ML-DFT (r2SCAN) gives orthorhombic HfZr2Ir2MoAl3 (space group Amm2) a shear modulus of 69 GPa.

ML-r2SCAN+rVV10 predicts that IrZn2Sb (space group P21) has a predicted band gap of 0.00 eV.